Machine-learning estimates for known or invented materials

O16W3Zr3 (C2/c) / ML-r2SCAN+rVV10 (remark: without LO-TO splitting) / maximum zone-center phonon frequency (no LO-TO splitting) 1047 cm^-1
Cs3Nb2Cl9 (P63/mmc) / ML-r2SCAN+rVV10 / K_0 17.4 GPa
amorphous Ti0.8Si0.2O2 gate dielectric on 4H-SiC / ML-r2SCAN with hybrid band edges (remark: a learned potential made the glass; this method failed a lab check) / CBO (Ti0.8Si0.2O2 relative to 4H-SiC) -0.03 eV
AsS6Ta3 (P6_322) / ML-HSE06 / predicted bandgap 0.00 eV
Pt6Si5(001) [P2_1/m] grown on NiMnSb(110) [F-43m], coincidence cell 2 / ML-r2SCAN+rVV10 (remark: this method failed a lab check) / separation work 2.79 J/m2
amorphous As–Sb–Se (5 at.% As, 67 at.% Sb and 28 at.% Se) / ML-r²SCAN (remark: a learned potential made the glass) / static dielectric constant ε_0 41.5
Mn4Se2S3 (C2/m) / ML-r²SCAN / unscreened plasma frequency 2.26 eV
Mn2Fe4IrO11 (P42/mnm), at 300 K / ML-r2SCAN+U / κ_L (isotopically pure) 8.0 W/(m·K)